{"formula": "C5H6BiF4As", "sg": "Cc", "xc": "ML-r2SCAN+rVV10", "maximum ωLO(Γ) [1/cm]": 3243}
{"formula": "LiYO2", "sg": "P21/c", "xc": "ML-r2SCAN", "maximum ωLO(Γ) [1/cm]": 695}